crystal	symmetry	case	method	remark	result
Y$_3$Zn$_2$Sb$_4$	C2/m	-	ML-r²SCAN+rVV10, from the Fermi surface	-	mean plasma frequency 2.78 eV
Na$_2$LiSc$_3$Se$_6$	C2/m	-	ML-HSE06+D3	-	estimated band gap 2.10 eV
TiAl$_{12}$Ni$_2$Mo	P6$_3$/mmc	-	ML-r²SCAN	-	formation energy -0.33 eV/atom
hexagonal niobium nitride (10$\bar{1}$1)/cubic silicon(111) junction	-	-	ML-r²SCAN+rVV10	this method failed a lab check	work of separation 3.34 J/m²
Sr$_3$CrN$_3$(001) surface	Cmcm	from the bulk band edges	ML-r²SCAN	-	ionization energy 2.86 eV
InGa$_7$As$_8$	F$\bar{4}$3m	-	ML-r²SCAN+rVV10	without LO-TO splitting	highest zone-center phonon frequency 268 cm-1
MgMnGe$_2$O$_6$	C2/c	-	ML-r²SCAN+U	without LO-TO splitting	highest zone-center phonon frequency 837 cm-1
Ca3Y2Ag2	C2/m	-	ML-r²SCAN	-	shear modulus 15.0 GPa
NiAs-type IrSb	-	Ir_Sb–Sb_Ir double antisite, charge: 0	ML-r²SCAN	-	energy to exchange two nearby atoms 3.64 eV
a-Hf-Mg-Ba-O (cation ratio Hf:Mg:Ba = 75:18:7)	-	-	ML-r²SCAN	a learned potential made the glass	static dielectric constant 17.4
Sr2Cu3LaSn4	P-4m2	-	ML-r²SCAN	-	plasma frequency 3.42 eV
TlAg$_{15}$Ga$_{16}$Se$_{24}$Te$_8$(01$\bar{1}$) surface	P1	-	ML-r²SCAN	-	surface energy 0.32 J/m2
orthorhombic zirconium disilicide (010)/cubic zinc telluride (110) interface, fit 2	-	-	ML-r²SCAN+rVV10 with HSE06 band edges	this method failed a lab check	electron barrier 1.11 eV
trigonal Sb$_2$Te(0001)/cubic gallium(100) interface	-	-	ML-r²SCAN+rVV10 with HSE06 band edges	this method failed a lab check	electron barrier 0.70 eV
Ni$_8$Al$_2$Si	C2/m	-	ML-r²SCAN	-	bulk modulus 204 GPa
C$_{13}$H$_{20}$N$_2$O$_5$	C2/c	-	ML-r²SCAN+rVV10	-	estimated band gap 3.79 eV
CrPd/amorphous hafnium silicate stack	-	-	ML-r²SCAN	a learned potential made the glass	unrelaxed work of separation 1.01 J/m²
CdSnAsP	I2$_1$2$_1$2$_1$	$\mathrm{Co_{Cd}}$	ML-DD-RSH-CAM	further charges may be stable	transition level above valence band (0/-1) 0.93 eV
Fm-3m SnTe(100) on I41/a SrMoO4(001)	-	-	ML-r²SCAN+rVV10 with HSE06 band edges	-	valence offset (film less substrate) 4.38 eV
Ti$_2$NbCo$_5$B$_2$	P4/mbm	-	ML-r²SCAN	-	estimated band gap 0.00 eV
Ru in Ti at 400 K	-	-	ML-r²SCAN	-	free energy of segregation to grain boundaries -0.53 eV
amorphous Ta54Sr28Hf14Mg4 oxide	-	-	ML-r²SCAN+rVV10	a learned potential made the glass	formation energy -3.26 eV/atom
PrGa$_3$Bi$_2$Au$_{10}$	P$\bar{3}$1m	-	ML-r²SCAN	-	phonon-limited resistivity at 300 K 35.3 μΩ cm
cubic lithium bromide (100)/cubic cadmium selenide (110) stack	-	-	ML-r²SCAN+rVV10 with HSE06 band edges	-	valence offset (film less substrate) -1.26 eV